Q: What does ML-r2SCAN give for CrLaOSe2 (Cmc2_1)?
A: The plasma frequency is 0.58 eV.

Q: What does ML-HSE06 give for the (210) surface plane of ruthenium diselenide (RuSe2) (Pa-3) (from the bulk band edges)?
A: The ionization energy is 6.00 eV.